Machine-learning estimates, not calculations

Q: What does ML-estimated hybrid DFT (HSE06) give for the Mg–Cl complex (Mg(Zn)–Cl(i)) in cubic ZnTe [F-43m, No. 216]?
A: The pair binding energy (positive = bound) for Mg(Zn)^{×} + Cl(i)^{•} → (Mg(Zn)–Cl(i))^{•} is 0.28 eV.

Task: estimate the ML-predicted hybrid DFT (HSE06) result for interstitial Cu next to interstitial O in alpha-quartz SiO2 [P3221] (remark: shallow levels aren't counted).
Answer: E(−/3−) - E_VBM 7.68 eV

Q: What does ML-predicted hybrid DFT (HSE06) give for the P–Pd complex (P(Ge)–Pd(Ge)) in Ge-I (remark: shallow levels aren't counted)?
A: The E(+/0) - E_VBM is 0.2 eV.

Task: estimate the estimated hybrid DFT (HSE06) result for the C–Ca complex (C(O)–Ca(Hf)) in polar orthorhombic HfO2 [Pca21, No. 29] (remark: shallow levels aren't counted).
Answer: E(+/0) - E_VBM 3.3 eV

Q: What does estimated hybrid DFT (HSE06) give for Mo on W's site next to interstitial Cr in 2H-WS2 [P63/mmc]?
A: The pair binding energy (positive = bound) for Mo(W)^{×} + Cr(i)^{••} → (Mo(W)–Cr(i))^{••} is -0.02 eV.

Task: estimate the surrogate hybrid DFT (HSE06) result for He migration by the interstitial mechanism in InP [F-43m] (zinc-blende, charge 0).
Answer: migration barrier 0.86 eV

Q: What does surrogate DFT (r2SCAN) give for Sn migration by the vacancy mechanism in TiN [Fm-3m] (rock-salt, on N's site, paired with a vacancy of N)?
A: The migration barrier is 4.86 eV.

Q: What does ML-predicted hybrid DFT (HSE06) give for S on C's site next to Sn on C's site in 3C-SiC [F-43m] (remark: shallow levels aren't counted)?
A: The E(2+/+) - E_VBM is 2.21 eV.

Q: What does surrogate DFT (r2SCAN) give for S(i) diffusion in zincblende CdTe [F-43m, No. 216] (charge state +2)?
A: The migration barrier is 0.89 eV.

Task: estimate the surrogate DFT (r2SCAN) result for Sb(i) diffusion in fluorite-type CaF2 [Fm-3m, No. 225] (charge state -1).
Answer: migration barrier 0.79 eV

Q: What does estimated hybrid DFT (HSE06) give for the Cd–La complex (Cd(Zr)–La(Zr)) in monoclinic ZrO2 (remark: shallow levels aren't counted)?
A: The E(0/−) - E_VBM is 0.91 eV.

Task: estimate the ML-hybrid DFT (HSE06) result for the Fe–O complex (Fe(Y)–O(Y)) in cubic Y2O3 [Ia-3, No. 206].
Answer: pair binding energy (positive = bound) for Fe(Y)′ + O(Y)′ → (Fe(Y)–O(Y))′′ 0.78 eV